Estimates for ideal, clean interfaces

orthorhombic ScSi(111)/L12 VIr₃(100) interface / ML-estimated r²SCAN+rVV10 / interface separation energy: 4.9 J m-2